In place of calculations or measurements, all entries below give a machine-learned model's estimate of what the named method would yield. Some random noise has been added.

With the ML-estimated r²SCAN functional, the segregation energy (best interface site versus semiconductor bulk, negative values favour pile-up) for an extra Fe atom between lattice sites at the buried interface of PdCu-covered Ge(001) (remark: an idealized interface) works out to about -2.5 eV.
The ML-estimated HSE06 number for the pair binding energy (positive if bound) for neutral pair from neutral constituents of the La_Si-O_i associate in silicon is 1.2 eV.
Q: What is the ML-estimated r²SCAN dopant segregation energy for a substitutional Te atom sitting between the W5Si3 film and the Si(111) surface (remark: an idealized interface)? A: -1.27 eV.
ML-estimated HSE06 predicts the complex binding energy (sum of the two neutral formation energies minus that of the neutral pair) for Si occupying one S site and Ge occupying one W site on neighbouring sites in monolayer WS2 to be 1.6 eV.
Note that the ML-estimated r2SCAN+rVV10 impurity-modified work of separation for Mo(110) on LaOCl(001) with C at a dose of 9.5e14 cm^-2 between them (remark: this method failed a lab check: a work of adhesion's change between two substrates) is 0.24 J m-2.
Property: binding energy (positive if they attract) (between neutral defects); system: the Zn_Si–Nbᵢ center in alpha-quartz SiO₂; ML-estimated HSE06 value: 9.49 eV.
According to ML-estimated r²SCAN, the segregation energy (final minus initial energy as the dopant leaves the semiconductor interior for the best interface site) for the N_i defect at the junction of Ti and Si(001) (remark: an idealized interface) equals -2.3 eV.
Using ML-estimated HSE06, we find that the total binding energy for the vacancy-centred Mg2Sn2V cluster in Si-I (remark: all defects neutral) is 5.28 eV.
The ML-estimated HSE06 prediction for the binding energy for neutral pair from neutral constituents (positive if bound) of Al on Si's site next to Sr on Si's site in ZrSiO4 (I41/amd) is about 0.3 eV.
